* FeB3O6 [Ibam]: ML-r2SCAN compression modulus 107 GPa
* Cu2Ag11Te12P4 [P-4m2]: ML-r2SCAN+rVV10 compression modulus 51.8 GPa
* CdFeNiO9P2 [Pnma]: ML-r2SCAN+U compression modulus 103 GPa
* MoO18U3W2 [P21/c]: ML-r2SCAN compression modulus 31.1 GPa
* HgSnSr2 [Fm-3m]: ML-PBEsol compression modulus 35.8 GPa
* ordered Cd0.2Zn0.8Se [I-4]: ML-r2SCAN+rVV10 compression modulus 65 GPa
* Al4C4Hf [R3m]: ML-r2SCAN compression modulus 182 GPa
* LaNaNb2O7 [I-4m2]: ML-r2SCAN compression modulus 95 GPa
* Hf4N6Sr [Cmcm]: ML-r2SCAN compression modulus 201 GPa
* Sr2Ge4MoN6 [R-3m]: ML-r2SCAN compression modulus 120 GPa
* BeP2S6Zn [P21/m]: ML-r2SCAN compression modulus 24.0 GPa
* GdInTeO6 [P321]: ML-PBEsol compression modulus 141 GPa